# Values estimated by a neural network for real and hypothetical materials (not simulated directly)

Ni6Cu5Zn (P2/m) by ML-r2SCAN => reflectivity at the bottom of the spectral dip 52.2 %
BaTi2AgBi5 (P63mc) by ML-r2SCAN+rVV10 => lowest free-carrier plasma energy 1.40 eV